| crystal | symmetry | theory | estimated band gap [eV] |
|---|---|---|---|
| Cs3CrCl6·4H2O | No. 71 | ML-r2SCAN+U | 3.5 |
| Cr3OsSb | P-4m2 | ML-r²SCAN | 0.0 |